Neural-network predictions for materials that may not exist

Crystal  Functional  Remark  Predicted gap with tail states [eV]
amorphous Mg57Si31Ti7Al5 oxide  ML-DFT-r2SCAN  a learned potential made the glass  3.51